Estimated by a model fitted to DFT

wurtzite ZnO, Al at a Zn site paired with a N atom occupying an O site
functional: ML-HSE06
binding energy with the Fermi level at the conduction band's bottom: 0.85 eV

4H-SiC, nearest-neighbor pair of oxygen substituting for carbon and substitutional aluminum on the carbon sublattice
functional: ML-predicted HSE06
binding energy (positive if they attract) (between neutral defects): 2.28 eV

ZnSe, diffusing S interstitials in the 0 charge state, zinc-blende
functional: ML-estimated HSE06
migration enthalpy: 0.72 eV

α-Al2O3, complex of substitutional S on the O sublattice and Zn substituting for Al
functional: ML-estimated HSE06
remark: shallow levels aren't counted
+5/+3 thermodynamic level (from VBM): 0.23 eV

monoclinic HfO2, Fe_Hf-In_Hf pair
functional: estimated HSE06
binding energy at E_F = the conduction band's bottom: -0.34 eV

HfZrO4 in Pc, H_i-Li_i complex, an ordered alloy
functional: ML-HSE06
binding energy (positive if they attract) (between neutral defects): 2.93 eV

Cu2O in Pn-3m, Be_Cu-Cl_O pair
functional: ML-HSE06
complex binding energy, Be_Cu(+1) + Cl_O(0) → Be_Cu–Cl_O(+1): 0.58 eV

zircon (ZrSiO4), substitutional Mg on the Si site next to Be substituting for Zr
functional: ML-HSE06
binding energy of the +1 complex: 2.06 eV